* β-Ga2O3/β-(LuxIn1−x)2O3 (x = 0.25), (−201) orientation, at the in-plane lattice constant of β-In0.25Ga1.75O3: an ML model of a dielectric-dependent hybrid with spin–orbit coupling (remark: this method failed a lab check) valence band lineup (first layer measured from the second layer) -0.68 eV
* NaTa0.25Nb0.75O3/AgTaO3 on Ba0.5Pb0.5TiO3(001): an ML model of a dielectric-dependent hybrid with spin–orbit coupling (remark: this method failed a lab check) valence band lineup (first layer measured from the second layer) -0.49 eV
* β-(AlxGa1−x)2O3 (x = 0.75)/β-AlxIn1−xGaO3 (x = 0.75), (001) orientation, at the in-plane lattice constant of β-Ga2O3: an ML model of a dielectric-dependent hybrid with spin–orbit coupling (remark: this method failed a lab check) valence band lineup (first layer measured from the second layer) -0.24 eV
* CaxPb1−xSnO3 (x = 0.5)/PbHfxSn1−xO3 (x = 0.25), (001) orientation, at the in-plane lattice constant of BiScO3: an ML model of a dielectric-dependent hybrid with spin–orbit coupling (remark: this method failed a lab check) valence band lineup (first layer measured from the second layer) 0.12 eV